ML estimates

ML-DD-r²SCANH with spin-orbit coupling run on La2SeS2 (space group R-3m) finished: predicted band gap = 3.4 eV
ML-r2SCAN run on Sr3(AsO4)2·4H2O (space group P-1, triclinic) (remark: without LO-TO splitting) finished: top optical phonon = 3699 cm-1
ML-PBEsol run on La4MgO2 (space group Cmcm, orthorhombic) finished: predicted band gap = 0.0 eV
ML-HSE06 run on amorphous La52Si24Sc24 oxide (remark: a learned potential made the glass) finished: predicted gap with tail states = 5.3 eV
an ML model of a learned potential run on amorphous Ge31As17S52 finished: density = 3.2 g/cm³
ML-r²SCAN on a learned potential's paths run on TiO2 (space group Imm2, orthorhombic), O vacancy (V_O) diffusion, ion charge: -2, path: the easiest finished: migration barrier = 0.8 eV
ML-r²SCAN+U run on MgFeO3 (space group Pnma, orthorhombic), Mg_Fe + Fe_Mg antisite pair, charge: 0 finished: energy to exchange two nearby atoms = 1.0 eV
ML-HSE06 run on Sc5Pb2ClO9 (space group P21) finished: electronic permittivity = 4.5
ML-r²SCAN with HSE06's shift run on melt-quenched amorphous S-Se-Sb (39 at.% Se and 18 at.% Sb, balance S) (remark: a learned potential made the glass; this method failed a lab check) finished: predicted Tauc gap = 1.5 eV
ML-r²SCAN+U run on Tl4Cu3F10 (space group I4/mmm, tetragonal) finished: shear modulus = 19 GPa
ML-r2SCAN run on Sc2WNi9 (212) surface (space group P4/mmm, tetragonal) finished: surface energy = 2.3 J/m2
ML-r²SCAN+rVV10 run on melt-quenched amorphous hafnium magnesium aluminum oxide (Hf0.82Mg0.1Al0.08O1.86) (remark: a learned potential made the glass) finished: Young's modulus = 151 GPa